ML-r2SCAN+rVV10 with HSE06 band edges predicts that the InSe(0001) [P6_3/mmc]/orthorhombic Sr2PdO3(001) heterojunction has a valence band offset of the film with respect to the substrate of -0.60 eV. ML-r2SCAN+rVV10 with HSE06 band edges gives the orthorhombic Rb2Se3(010)/tetragonal CuBSe2(101) heterojunction a valence band offset of the film with respect to the substrate of -0.58 eV. ML-r2SCAN+rVV10 with HSE06 band edges predicts that the hexagonal WS2(0001)/rhombohedral Sb2Te2Se(0001) heterojunction has a valence band offset of the film with respect to the substrate of -0.65 eV. ML-r2SCAN+rVV10 with HSE06 band edges gives the cubic Li2S(111)/tetragonal PbTiO3(100) heterojunction a valence band offset of the film with respect to the substrate of 0.46 eV. ML-r2SCAN+rVV10 with HSE06 band edges gives the cubic NaI(100)/cubic BN(111)B heterojunction, fit 3 a valence band offset of the film with respect to the substrate of -0.30 eV. ML-r2SCAN+rVV10 with HSE06 band edges predicts that the orthorhombic Sc2Se3(001)/tetragonal ZnSiAs2(110) heterojunction, fit 2 has a valence band offset of the film with respect to the substrate of -0.55 eV. ML-r2SCAN+rVV10 with HSE06 band edges gives P42/mnm MgF2(110) on R-3m RbLaO2(0001), fit 3 a valence band offset of the film with respect to the substrate of -7.23 eV. ML-r2SCAN+rVV10 with HSE06 band edges predicts that the cubic LaN(100)/hexagonal MoSe2(0001) heterojunction has a valence band offset of the film with respect to the substrate of 0.70 eV. ML-r2SCAN+rVV10 with HSE06 band edges predicts that the tetragonal HfSiO4(100)/cubic Rb2S(110) heterojunction, fit 3 has a valence band offset of the film with respect to the substrate of -2.60 eV. ML-r2SCAN+rVV10 with HSE06 band edges predicts that P213 RuSi(100) on P3121 Pt(10-10) has a valence band offset of the film with respect to the substrate of 0.66 eV. ML-r2SCAN+rVV10 with HSE06 band edges gives the cubic K2O(110)/monoclinic As2Te3(201) heterojunction a valence band offset of the film with respect to the substrate of -0.40 eV. ML-r2SCAN+rVV10 with HSE06 band edges predicts that the trigonal Pr2O2S(0001)/monoclinic Ga2O3(100) heterojunction, fit 2 (remark: 4f levels left out) has a valence band offset of the film with respect to the substrate of 1.50 eV.